# Values estimated by a neural network for known or invented materials

Calculations on the Co3FePd2Ta3(0001) surface (No. 164) with ML-r2SCAN yield a work function of 4.36 eV.

Calculations on the (001) surface of La2CoSi11Ni4Ag (Pc) with ML-r2SCAN yield a work function of 4.17 eV.